ML-r2SCAN+U gives FeAl₂GeO₆ (C2/c, no. 15) a magnon bandwidth of 2.5 meV.

ML-r2SCAN+rVV10 gives I4/mmm TiH₂(101) on P4̄m2 AlGaAs₂(001) [zincblende (100)] a smallest cross-interface atomic separation of 2.10 Å.